## Lu1 Mn1 O4 (I4122, No. 98)
ML-hybrid DFT (HSE06) results
predicted band gap: 2.92 eV

## Na2C3O2 (C2/c)
ML-DFT (r2SCAN) results
shear modulus: 15.7 GPa